Estimated by a model fitted to DFT

1. cadmium fluoride (111) [Fm-3m] with a potassium hydride (100) [Fm-3m] overlayer: ML-r2SCAN+rVV10 work of separation 0.45 J/m²
2. LaMg3(111) [Fm-3m] with a tantalum diboride (0001) [P6/mmm] overlayer: ML-r2SCAN+rVV10 work of separation 3.77 J/m²
3. ruthenium(0001) bonded to antifluorite-type lithium oxide (110): ML-r2SCAN+rVV10 (remark: this method failed a lab check: a work of adhesion's change between two substrates) work of separation 1.4 J/m²
4. copper niobium selenide (100) [P-43m] with a titanium disilicide (010) [Cmcm] overlayer: ML-r2SCAN+rVV10 (remark: this method failed a lab check: work of separation) work of separation 1.48 J/m²
5. calcium scandate (100) [Pnma] with a copper scandium oxide (10-10) [P63/mmc] overlayer: ML-r2SCAN+rVV10 work of separation 1.87 J/m²
6. F-43m BP(100) on I4/mmm Ca4P2O(001): ML-r2SCAN+rVV10 work of separation 2.66 J/m²
7. Fd-3m Bi2Ru2O7(110) on P63/mmc MnBi(10-10): ML-r2SCAN+rVV10 work of separation 1.71 J/m²
8. P4/nmm LaCuOS(101) on Pnma PbBr2(001): ML-r2SCAN+rVV10 work of separation 0.62 J/m²
9. lead(100) [Fm-3m] with a MgPd(100) [Pm-3m] overlayer: ML-r2SCAN+rVV10 work of separation 2.25 J/m²
10. cadmium oxide (100) [Fm-3m] with a ruthenium monosilicide (100) [P213] overlayer: ML-r2SCAN+rVV10 work of separation 2.15 J/m²
11. copper zinc germanium selenide (001) [I-42m] with a strontium fluoride (110) [Fm-3m] overlayer: ML-r2SCAN+rVV10 work of separation 0.38 J/m²
12. ditantalum silicide (112) [I4/mcm] with an YPd3(111) [Pm-3m] overlayer: ML-r2SCAN+rVV10 work of separation 3.62 J/m²
13. praseodymium oxyselenide (0001) [P-3m1] with a Ti5Al2C3(0001) [R-3m] overlayer: ML-r2SCAN+rVV10 (remark: this method failed a lab check: work of separation) work of separation 2.25 J/m²
14. praseodymium oxyiodide (001) [P4/nmm] with a gold(111) [Fm-3m] overlayer: ML-r2SCAN+rVV10 (remark: this method failed a lab check: work of separation) work of separation 0.37 J/m²
15. P63/mmc Zn(10-10) on P63/mmc Cr2AlC(0001): ML-r2SCAN+rVV10 work of separation 3.66 J/m²
16. molybdenum(100) [Im-3m] with a palladium diantimonide (111) [Pa-3] overlayer: ML-r2SCAN+rVV10 work of separation 3.54 J/m²